# Values estimated by a neural network for known or invented materials (not calculations)

| Compound | Space group | Method | ΔH$_{f}$ [eV/atom] |
|---|---|---|---|
| Pr$_{2}$Mn$_{8}$SnC$_{2}$ | P4/mmm | ML-r2SCAN | -0.14 |